ML-r²SCAN+rVV10 gives Cs6Te2Se [Immm] an elastic constant (C13) of 7 GPa.